Approximate values from a learned model for possibly hypothetical materials (not calculations)

CuAu(101) coating on Na2O(110) (antifluorite structure) by ML-r²SCAN+rVV10 (remark: this method failed a lab check) => work of separation (WoS) 1.07 J/m^2